Surrogate-model predictions

At the estimated r²SCAN+rVV10 level, P4/nmm thulium oxyiodide (001) with a Fm-3m cobalt disilicide (111) overlayer (remark: this method failed a lab check: work of separation) shows a work of separation of 0.25 J/m².
According to estimated r²SCAN+rVV10, P-6m2 tungsten carbide (10-10) with a P-3m1 dititanium oxide (10-10) overlayer has a work of separation of 5.97 J/m².
According to estimated r²SCAN+rVV10, P6_3/mmc Zr2InN(0001) with a Fm-3m dysprosium dihydride (111) overlayer has a work of separation of 2.27 J/m².
According to estimated r²SCAN+rVV10, Pnma thorium disulfide (100) with an I4/mmm Rb2CaH4(001) overlayer has a work of separation of 0.24 J/m².
According to estimated r²SCAN+rVV10, Fm-3m magnesium sulfide (100) with an I4_1/a barium molybdate (001) overlayer has a work of separation of 0.63 J/m².
At the estimated r²SCAN+rVV10 level, P6_3/mmc sodium phosphide (0001) with a Pm-3m iron rhodium (110) overlayer (remark: this method failed a lab check: work of separation) shows a work of separation of 1.26 J/m².
At the estimated r²SCAN+rVV10 level, I4/mcm Fe2B(101) on I4/mcm Hf2Ge(211) shows a work of separation of 3.67 J/m².
According to estimated r²SCAN+rVV10, P63/mmc WB2(0001) on Pm-3m ScAl3(111) has a work of separation of 4.76 J/m².
At the estimated r²SCAN+rVV10 level, I4/mmm In(101) on P-3m1 Ag2F(10-10) shows a work of separation of 1.48 J/m².
At the estimated r²SCAN+rVV10 level, P6_3/mmc holmium(0001) with a P2_1/c Co2Al9(101) overlayer shows a work of separation of 3.2 J/m².
According to estimated r²SCAN+rVV10, P2_1/m Pt6Si5(001) with a Fm-3m lead(100) overlayer has a work of separation of 1.89 J/m².
According to estimated r²SCAN+rVV10, Im-3m iron(100) with a P-6m2 niobium nitride (10-10) overlayer has a work of separation of 3.96 J/m².
According to estimated r²SCAN+rVV10, molybdenum dioxide (100) with a nickel(111) overlayer (remark: this method has passed no lab check, and failed one on pairs that react) has a work of separation of 2.05 J/m².
At the estimated r²SCAN+rVV10 level, I4/m Ti5Se4(110) with a Pm-3n Mo3Ge(100) overlayer shows a work of separation of 1.98 J/m².
According to estimated r²SCAN+rVV10, F-43m Li2AgSb(100) with a P4_2/mnm molybdenum dioxide (100) overlayer (remark: this method failed a lab check: work of separation) has a work of separation of 1.16 J/m².
According to estimated r²SCAN+rVV10, Im-3m tantalum(110) with a Pm-3m HfIr3(111) overlayer has a work of separation of 5.73 J/m².
At the estimated r²SCAN+rVV10 level, I-42d zinc tin arsenide (110) with a R-3m KErS2(10-14) overlayer shows a work of separation of 0.53 J/m².
At the estimated r²SCAN+rVV10 level, I4/mcm copper dialuminide (211) with a Pm-3m iron rhodium (110) overlayer shows a work of separation of 3.45 J/m².
According to estimated r²SCAN+rVV10, Pnma zirconium monogermanide (010) with an Im-3m lithium(110) overlayer has a work of separation of 1.75 J/m².
At the estimated r²SCAN+rVV10 level, Cmcm Fe3Al2Si4(021) with a Pm-3m TiIr3(110) overlayer shows a work of separation of 4.84 J/m².
According to estimated r²SCAN+rVV10, R-3m Bi(0001) on Fm-3m CoSi2(110) has a work of separation of 1.06 J/m².
At the estimated r²SCAN+rVV10 level, Fm-3m La(111) on I4/mmm In(110) shows a work of separation of 2.02 J/m².
According to estimated r²SCAN+rVV10, R-3m PtCoO2(11-20) on P-6m2 NbN(10-10) has a work of separation of 2.02 J/m².
According to estimated r²SCAN+rVV10, Fm-3m lead telluride (100) with a Fm-3m copper(110) overlayer (remark: this method failed a lab check: work of separation) has a work of separation of 1.36 J/m².